One useful number: LiMgNbO4 has an ML-estimated Young's modulus of 130 GPa.

One useful number: Co0.7Ir0.3 has an ML-estimated Young's modulus of 220 GPa.

One useful number: Yb0.4Sc1.6Ge2O7 has an ML-estimated Young's modulus of 170 GPa.